Surrogate-model predictions

[ML-estimated r2SCAN+rVV10] YSb (100) [Fm-3m] on CaCN2 (01-12) [R-3m] (remark: this method failed a lab check: work of separation): work per unit area to separate the interface into two free surfaces = 0.5 J/m2
[ML-estimated r2SCAN+rVV10] I4/mmm Pt2Si(100) on Pm-3m FeNi3(110): work per unit area to separate the interface into two free surfaces = 3.5 J/m2
[ML-estimated r2SCAN+rVV10] R-3c LaCuO3(10-14) on Fd-3m Gd2Sn2O7(110) (remark: this method failed a lab check: work of separation): work per unit area to separate the interface into two free surfaces = 1.1 J/m2
[ML-estimated r2SCAN+rVV10] BeTe (111)B [F-43m] on Mg3Sb2 (0001) [P-3m1]: work per unit area to separate the interface into two free surfaces = 0.9 J/m2
[ML-estimated r2SCAN+rVV10] Nb4N5 (100) [I4/m] on Pt2Ge (10-10) [P-62m]: work per unit area to separate the interface into two free surfaces = 2.4 J/m2
[ML-estimated r2SCAN+rVV10] RbHoO2 (0001) [R-3m] on MgGeP2 (100) [I-42d]: work per unit area to separate the interface into two free surfaces = 0.4 J/m2
[ML-estimated r2SCAN+rVV10] P21/m V2O5(001) on P-3m1 CaO2H2(0001): work per unit area to separate the interface into two free surfaces = 0.3 J/m2
[ML-estimated r2SCAN+rVV10] TiTc (111) [Pm-3m] on TlErS2 (0001) [R-3m] (remark: this method failed a lab check: work of separation): work per unit area to separate the interface into two free surfaces = 1.5 J/m2
[ML-estimated r2SCAN+rVV10] TaN-terminated TaN (0001) (ε-TaN type)/CuPd (110) interface (remark: this method has passed no lab check, and failed one on pairs that react): reversible work per unit area to separate the interface into two free surfaces = 2.3 J/m2
[ML-estimated r2SCAN+rVV10] Fm-3m Pb(100) on I-42d CuBS2(110) (remark: this method failed a lab check: work of separation): work per unit area to separate the interface into two free surfaces = 0.5 J/m2
[ML-estimated r2SCAN+rVV10] DyH2 (111) [Fm-3m] on Ru (10-11) [P63/mmc]: work per unit area to separate the interface into two free surfaces = 3.2 J/m2
[ML-estimated r2SCAN+rVV10] Mg (10-10) [P63/mmc] on VNi3 (001) [I4/mmm]: work per unit area to separate the interface into two free surfaces = 3 J/m2
[ML-estimated r2SCAN+rVV10] NiGe (011) [Pnma] on YCo5 (0001) [P6/mmm]: work per unit area to separate the interface into two free surfaces = 3.2 J/m2
[ML-estimated r2SCAN+rVV10] Co2FeSi (100) [Fm-3m] on RbGeI3 (110) [Pm-3m] (remark: this method failed a lab check: work of separation): work per unit area to separate the interface into two free surfaces = 1.3 J/m2
[ML-estimated r2SCAN+rVV10] TiTe2 (0001) [P-3m1] on Ir (100) [Fm-3m]: work per unit area to separate the interface into two free surfaces = 1.9 J/m2
[ML-estimated r2SCAN+rVV10] P-31m Ta2N(11-2-1) on P63/mmc PdTe(0001): work per unit area to separate the interface into two free surfaces = 3.1 J/m2